* yttrium hexacyanocobaltate(III) (space group P63/mmc, hexagonal): ML-r2SCAN ε_inf 2.5
* Sr9Te5S7 (space group I-4): ML-HSE06 ε_inf 5.9
* CaZr5Sc3Rh3O20 (space group Cm, monoclinic): ML-HSE06 ε_inf 4.7
* BiInTe (space group Pnma, orthorhombic): ML-r2SCAN and r2SCAN+rVV10 ε_inf 15
* BaCdO2 (space group Pnma, orthorhombic): ML-HSE06, on the structure from r2SCAN ion-clamped dielectric constant from the HSE06 hybrid functional 4.3
* CdGa4As4Se (space group Imm2): ML-r2SCANh ε_inf 10
* Cs3ScNb2O8 (space group P-3m1, trigonal): ML-HSE06 ε_inf 3.2
* Na2LiCa3Ag3Br12 (space group Imma, orthorhombic): ML-r2SCAN+rVV10 and HSE06 ε_inf 3.2
* KMnFeAgBr6 (space group Pnma, orthorhombic): ML-r2SCAN+U+rVV10 and HSE06 ε_inf 3.7
* Ca3Al2C3O12 (space group Ia-3d, cubic): ML-r2SCAN high-frequency dielectric constant ε_∞ (r2SCAN) 2.9
* Y6CoCl10 (space group P-1): ML-r2SCAN+rVV10 and HSE06 ε_inf 5.0
* LiFeAlF6 (space group P-31c, trigonal): ML-r2SCAN and HSE06 ε_inf 2.1
* CH5BN2S (space group Pbcm): ML-r2SCAN high-frequency dielectric constant ε_∞ (r2SCAN) 3.0
* MgAuScO3 (space group Pc, monoclinic): ML-HSE06 ε_inf 5.0
* CdNi3O4 (space group P3m1, trigonal): ML-HSE06 ε_inf 5.2
* Na3AgMo2O8 (space group Cm, monoclinic): ML-r2SCAN ε_inf 3.2
* BeIn2GeN4 (space group I-4, tetragonal): ML-r2SCAN high-frequency dielectric constant ε_∞ (r2SCAN) 6.4
* Lu2Ti2Ru7Pt14O49 (space group C2, monoclinic): ML-HSE06, on the structure from r2SCANh ion-clamped dielectric constant from the HSE06 hybrid functional 8
* CaFeO(AsO4) (space group P41): ML-r2SCAN+U and HSE06 ε_inf 3.6
* Sr2As2S5 (space group Pca21, orthorhombic): ML-r2SCAN high-frequency dielectric constant ε_∞ (r2SCAN) 6.2
* CdLa3AsTe4 (space group P1, triclinic): ML-r2SCAN high-frequency dielectric constant ε_∞ (r2SCAN) 10
* CsScCl3 (space group C2/c, monoclinic): ML-r2SCAN+U+rVV10 and HSE06 ε_inf 3.4
* LiVF6 (space group R3, rhombohedral): ML-HSE06 ε_inf 2.3
* thulium(III) formate (space group R3m, rhombohedral): ML-r2SCAN ε_inf 3.0